Estimates, from a fitted model

# ML-estimated thermal conductivity κ [W/m·K]; ML-estimated melting temperature T_m [kelvin]; ML-estimated volume per atom [Å^3]; ML-estimated modulus of elasticity [GPa]; ML-estimated highest zone-centre phonon frequency [THz]
LaV12GeAs12: 2.68 1691 16.20 190 9.70
Cs2CdGeTe4: 0.51 941 39.0 19 7.00
cubic Ca2.96Fe0.04Ga2Ti3O12H0.28 [#230]: 3.15 1776 11.39 210 28.3
Ge0.12Sn0.88Sb4Te7: 0.71 813 31.9 47 4.87
rubidium copper silver selenide RbCu0.06Ag0.94Se: 0.66 1028 28.8 33 5.35
sodium gadolinium selenide NaGdSe2: 2.19 1669 26.1 59 5.59
strontium barium telluride Sr5BaTe6: 2.94 1944 37.6 53 4.15
InCO3: 4.94 1352 11.81 100 44.7
CaZn1.9Cd0.1P2: 4.58 1566 19.55 120 9.49
Li5Mg2TaCr2O13: 2.52 1269 10.90 110 27.9
cobalt yttrium oxide Co9Y2O12: 3.61 1754 10.89 150 18.5
Ba4YB3O10: 1.62 1797 15.19 90 38.9
Mg2Ge0.06Si0.94: 5.2 1341 21.4 110 8.48
potassium mercury sulfide K2HgS2: 1.18 920 30.3 27 10.1
TaAgHg2O4: 1.39 1129 15.72 61 22.4
DySbPd: 2.37 1781 22.9 120 5.13